Machine-learning estimates, not calculations

Crystal & Symmetry & System & Theory & Result \\
\hline
HfZrO4 & Pc & Re on Zr's site next to a vacancy of O, an ordered alloy & ML-predicted HSE06 & charge-conserving binding energy for Re_Zr(-3) + v_O(-2) → Re_Zr–v_O(-5) 0.74 eV \\
zinc-blende GaAs & F-43m & gallium in place of one arsenic atom paired with a carbon interstitial & surrogate HSE06 & binding energy (attraction positive) for Ga_As(+1) + C_i(+1) → Ga_As–C_i(+2) 1.61 eV \\
HfO2 & Pca21 & In_Hf-Mn_i pair & ML-estimated HSE06 & association energy for In_Hf(-1) + Mn_i(+1) → In_Hf–Mn_i(0) 0.44 eV \\
wurtzite GaN & P63mc & Mg_Ga substitutional defect next to a single Ti atom replacing Ga & ML-predicted HSE06 & equilibrium binding energy at the valence band's top 0.47 eV \\